Calculated results with some random noise added

formula & symmetry & system & functional & result \\
\hline
α-Al$_2$O$_3$ & - & complex of a substitutional C impurity at the Al site and a substitutional Ga impurity at the Al site & approximate HSE06 & pairing energy (positive = bound) for Fermi energy at the valence band edge -0.1 eV \\
wurtzite GaN & P63mc & Be on Ga's site next to Li on Ga's site & approximate HSE06 & pairing energy (positive = bound) for Be$_{\mathrm{Ga}}^{-}$ + Li$_{\mathrm{Ga}}^{-}$ -> (Be$_{\mathrm{Ga}}$–Li$_{\mathrm{Ga}}$)$^{2-}$ -0.25 eV \\
baddeleyite-type HfO$_2$ & - & complex of a substitutional La impurity at the Hf site and an interstitial Li atom & approximate HSE06 & pairing energy (positive = bound) for La$_{\mathrm{Hf}}^{-}$ + Li$_{\mathrm{i}}^{+}$ -> (La$_{\mathrm{Hf}}$–Li$_{\mathrm{i}}$)$^{0}$ -0.08 eV \\
diamond cubic Si & No. 227 & complex of a substitutional Ga impurity and a substitutional Pt impurity & approximate HSE06 & pairing energy (positive = bound) for Fermi energy at the valence band edge 0.9 eV \\